Surrogate-model predictions for real and hypothetical materials (not simulated directly):

La2YAg in P4mm, no. 99 by ML-r2SCAN meta-GGA -> shear modulus G 20.5 GPa